Learned estimates of DFT results for materials that may not exist (not first-principles results).

ML-r2SCAN predicts that the Ca_Sr + Sr_Ca antisite pair in monoclinic SrCaPdO$_3$ [No. 12] (charge: 0) has a swap energy ΔE$_{swap}$ for two nearby atoms of 0.1 eV.